Output of a DFT surrogate for possibly hypothetical materials (not calculations):

Calculations on K2Mn(SeO4)2·2H2O [P-1] with ML-r2SCAN+U and HSE06 yield a static dielectric constant κ of 6.33. Calculations on Ca2PtPoO6 [C2/m] with ML-r²SCAN yield a static dielectric constant κ of 23.1.